ScPa₃Zr₂C₆ (C2/m, monoclinic) by ML-r2SCAN meta-GGA → bulk modulus 198 GPa
Nd₂HfZrTa₂N₆ (P2₁/m, monoclinic) by ML-r2SCAN meta-GGA → bulk modulus 237 GPa
BaSrP2O7 (Pnma) by ML-r2SCAN meta-GGA → bulk modulus 59 GPa
SrLa3Cu4 (P3m1) by ML-r²SCAN+rVV10 → bulk modulus 32 GPa